# Estimates from a network trained on simulations

1. BiSb$_{7}$Te$_{12}$ in C2/m, monoclinic: ML-r2SCAN meta-GGA electronic permittivity 31.7